Machine-learning estimates, not calculations

With ML-predicted HSE06, we obtain for a complex of a Cl_Si substitution and substitutional Pt on the Si sublattice in diamond cubic Si a binding energy for Cl_Si(+1) + Pt_Si(0) → Cl_Si–Pt_Si(+1) of 1.96 eV.
Calculations on a complex of a Ge vacancy and a Co_i interstitial in zinc-blende SiGe (space group F-43m) (an ordered alloy) with ML-HSE06 (remark: shallow levels aren't counted) yield a -1/-2 thermodynamic level (from VBM) of 0.85 eV.
With ML-predicted HSE06, we obtain for one B atom in place of a host C atom next to interstitial Cl in diamond (remark: shallow levels aren't counted) a position of the +1/0 level above the VBM of 0.03 eV.
Calculations on vacancy-mediated Sb diffusion in TiN (space group Fm-3m) (rock-salt, on Ti's site, paired with a vacancy of Ti) with ML-predicted r2SCAN yield a hopping barrier for long-range diffusion of 3.88 eV.
With estimated HSE06, we obtain for F on O's site next to Nb on Hf's site in monoclinic HfO2 (space group P21/c) a binding energy (positive if they attract) (between neutral defects) of 1.45 eV.
Calculations on a complex of zinc on the tin site and a manganese atom at an interstitial site in tetragonal rutile SnO2 with ML-predicted HSE06 yield a binding energy (positive if they attract) (Zn_Sn(-1) + Mn_i(+3) → Zn_Sn–Mn_i(+2)) of 3.71 eV.
Calculations on the B_Si-Sc_Si complex in β-Si3N4 (space group P63/m) with estimated HSE06 (remark: shallow levels aren't counted) yield a 0/-1 ionization level above the VBM of 0.95 eV.
Calculations on one Fe atom in an interstitial position immediately neighbouring an extra Be atom between lattice sites in hexagonal GaN with ML-estimated HSE06 yield a binding energy (positive if they attract) (Be_i(+2) + Fe_i(0) + e⁻ → Be_i–Fe_i(+1)) of 0.52 eV.